Estimated by a model fitted to DFT

We ran ML-hybrid DFT (HSE06) on Be on Hf's site next to Sr on Hf's site in monoclinic HfO2 (P21/c) and found that its complex binding energy (neutral pair from neutral constituents, energy cost of separating the pair) is 2.13 eV.

We ran ML-hybrid DFT (HSE06) on a vacancy of Al next to interstitial Fe in theta-Al2O3 (C2/m) and found that its complex binding energy (V_Al⁻² + Feᵢ⁺² -> (V_Al-Feᵢ)⁰, energy cost of separating the pair) is 4.94 eV.

When diffusion of the Cd_Si-V_Si complex in 3C-carborundum (-2 charge state) is calculated with ML-hybrid DFT (HSE06), the migration barrier is 4.17 eV.